Output of a DFT surrogate for materials that may not exist

crystal	space group	system	theory	remark	result
Li2Cd6Al(211) surface	P4_2/mnm	-	ML-DFT-r2SCAN	-	workfunction 3.87 eV
Mg3ZnGa12	P4/mmm	-	ML-DFT-r2SCAN	-	bare plasma frequency ω_pl 8.98 eV
La2MoCrC3	Cm	(021) surface	ML-DFT-r2SCAN	-	γ_surf 1.46 J/m^2
Sr16TaTi8AuC6O33	P-1	-	ML-DFT-r2SCAN	-	estimated bandgap 1.31 eV
1L Bi2Se3 contacted by Cr(110)	-	-	ML-r²SCAN+rVV10	-	unrelaxed work of adhesion 5.02 J/m^2
Pt(111)–YF3(010) (β-YF3 structure) interface	-	-	ML-r²SCAN+rVV10 with HSE06 band edges	-	electron injection barrier 4.89 eV
NbB2–InAlAs2(001) interface	-	-	ML-r²SCAN with HSE06 band edges	this method failed a lab check	electron injection barrier 0.51 eV
amorphous Ga21Ge9Se70	-	-	ML-DFT-HSE06	a learned potential made the glass	estimated E_g excluding tail states 2.07 eV
a-La0.61B0.24Zr0.15O1.57	-	-	ML-r²SCAN+rVV10	a learned potential made the glass	elastic modulus (E) 83 GPa
ScGaN2	Pmc2_1	N_i migration, path: the easiest	ML-r²SCAN on a learned potential's paths	-	E_mig 1.25 eV
HfO2	P3221	neutral O vacancy, O-rich	ML-r²SCAN+U	-	E_f 6.40 eV
BaTa/a-SiO2	-	-	ML-DFT-r2SCAN	a learned potential made the glass	unrelaxed W_sep 2.51 J/m^2
Cu3Al4AsS6	R3	-	ML-DFT-HSE06	-	estimated bandgap 2.70 eV
F-43m AlAs(110) on R-3m KLaTe2(10-14)	-	-	ML-r²SCAN+rVV10 with HSE06 band edges	-	ΔE_v (AlAs relative to KLaTe2) -0.10 eV
MgTiP2WO11	F222	-	ML-r²SCAN+rVV10 and HSE06	-	optical dielectric constant 3.39
Zr2Rh on 4H-SiC(0001)	-	-	ML-DFT-r2SCAN	-	interface energy per unit area 0.84 J/m^2